Learned estimates of DFT results:

Formula	Space group	Method	Result
LiSrF3	R-3	ML-r2SCAN+rVV10 shifted to the HSE06 gap	refractive index at 589 nm (across c) 1.44
B3N3H3Br3	Pnma	ML-r2SCAN meta-GGA	r2SCAN gap without the coupling 5.34 eV
P3PdRuW2Au2	P4/n	ML-r2SCAN meta-GGA	Young's modulus 160 GPa
La9Nb3H3O23	R3	ML-r2SCAN meta-GGA	cohesive energy with spin-orbit coupling 6.51 eV/atom